Estimates, from a fitted model

Columns: ML-estimated thermal conductivity κ [W/(cm K)]; ML-estimated Young's modulus [GPa]; ML-estimated formation enthalpy [eV/atom]; ML-estimated θ_D [kelvin]
Rb$_{0.94}$InAg$_{0.06}$S$_{2}$ | 0.0111 33.6 -1.10 193
SnTe$_{2}$ | 0.0166 36.7 -0.21 153
KRb₂TiCl₆ | 0.0072 22.0 -2.16 187
Te6Ir0.7Rh0.3Br3 | 0.0073 33.4 -0.29 150
AlGeTe$_{3}$ | 0.0105 40.8 -0.34 185
KAg$_{9}$Te$_{5}$ | 0.00211 31.8 -0.23 138
AsInNb (Pnma) | 0.0465 149 -0.45 285
Cd2Ni12As7 | 0.098 137 -0.31 308
LiYb$_{0.25}$Lu$_{0.75}$F$_{4}$ | 0.0302 102 -3.98 369
SrAg$_{2}$SnSe$_{4}$ | 0.00494 36.9 -0.78 164
Sc2TeSe | 0.079 98 -1.57 295
AlPS$_{3}$ | 0.0306 42.4 -0.77 275
TlCrTe$_{2}$ | 0.0107 50 -0.38 160
Mg$_{3}$Ti$_{3}$Al$_{2}$O$_{12}$ | 0.0396 232 -3.29 704
CuVSCl$_{2}$ | 0.0174 54 -1.09 245
Sr$_{0.22}$Zn$_{0.78}$F$_{2}$ | 0.0179 71 -3.00 343
Na(RuSb3)4 (Im-3) | 0.0220 118 -0.24 261
SAu$_{4}$ | 0.126 34.1 0.07 111
SrGa2GeS6 | 0.0101 60 -1.14 285
BaMgSe$_{3}$ | 0.0072 49.3 -1.54 210
ZnSnP$_{0.23}$As$_{1.77}$ | 0.0258 84 -0.25 287
TlAg$_{9}$S$_{5}$ | 0.00219 34.0 -0.14 150
K$_{2}$AlP$_{2}$ | 0.0190 31.7 -0.72 264
CeSbS$_{2}$O | 0.0091 75 -1.90 256